Surrogate-model predictions

formula; symmetry; case; method; remark; result
monoclinic HfO2; P21/c; nearest-neighbour configuration of a single K interstitial and the Hf_i defect; ML-predicted HSE06; shallow levels aren't counted; E(+4/+3) − E_VBM 3.48 eV
α-quartz SiO2; P3221; As on O's site next to a vacancy of Si; ML-predicted HSE06; shallow levels aren't counted; position of the +2/+1 level above the VBM 1.72 eV
β-Ga2O3; C2/m; As replacing an O atom paired with interstitial K; ML-predicted HSE06; shallow levels aren't counted; transition level above valence band (+2/+1) 2.1 eV
wurtzite AlN; P63mc; nearest-neighbor pair of Mn replacing an Al atom and substitutional Ge on the Al sublattice; ML-predicted HSE06; shallow levels aren't counted; +1/0 ionization level above the VBM 1.75 eV
4H-SiC; P63mc; Pt_Si-V_C complex; surrogate HSE06; shallow levels aren't counted; (+1/0) level measured from the valence band maximum 1.2 eV
monoclinic ZrO2; P21/c; Nb on Zr's site next to O on Zr's site; ML-estimated HSE06; shallow levels aren't counted; ε(-1/-2) − E_V 3.9 eV
hexagonal BN; -; Lu in place of one B atom next to substitutional O on the N sublattice; ML-predicted HSE06; shallow levels aren't counted; 0/-1 ionization level above the VBM 5.02 eV
theta-Al2O3; -; nearest-neighbor pair of Sc at an Al site and C on the O site; ML-estimated HSE06; shallow levels aren't counted; location of ε(+1/0) above the valence band edge 2.46 eV